compound  space group  method  result
CsTlZrTe2Se  P21/c  ML-HSE06  ion-clamped dielectric constant 6.44
BaCuSnInSe4  I-4, No. 82  ML-r²SCAN  high-frequency dielectric constant ε∞ (r2SCAN) 9.6
AgYTe2  P-4m2, No. 115  ML-r²SCAN  high-frequency dielectric constant ε∞ (r2SCAN) 7.19
GdLuZr2O7  P-3, No. 147  ML-r²SCAN  ion-clamped dielectric constant 4.43
Ca2SeO  I-42d, No. 122  ML-HSE06  ion-clamped dielectric constant 3.74
Ba3PuO4(OH)2·3H2O  C2/c, No. 15  ML-r2SCAN and HSE06  ion-clamped dielectric constant 3.02
CsCu2TaSe4  Ama2, No. 40  ML-HSE06  ion-clamped dielectric constant 4.96
lithium trisulfide  P1, No. 1  ML-HSE06  ion-clamped dielectric constant 4.57
Zr2GeO6  C2/c, No. 15  ML-HSE06  ion-clamped dielectric constant 4.04
RbNaLi6Mg4Cl12F4  I-4  ML-r²SCAN  high-frequency dielectric constant ε∞ (r2SCAN) 2.40
C9H6FNO3S  P-1, No. 2  ML-r²SCAN  high-frequency dielectric constant ε∞ (r2SCAN) 2.95
GaCr3S5  P1  ML-r2SCAN and r2SCAN+rVV10  ion-clamped dielectric constant 10.3
MnGeTe2  Pmn2_1, No. 31  ML-HSE06, on the structure from r2SCAN+rVV10  ion-clamped dielectric constant from the HSE06 hybrid functional 13.7
SrZn3(CO3)4  P-1, No. 2  ML-r2SCAN+U and HSE06  ion-clamped dielectric constant 2.89
Ba16O15S  Im-3m  ML-r²SCAN  high-frequency dielectric constant ε∞ (r2SCAN) 3.99
La4MnOS6  I4/m, No. 87  ML-HSE06  ion-clamped dielectric constant 6.36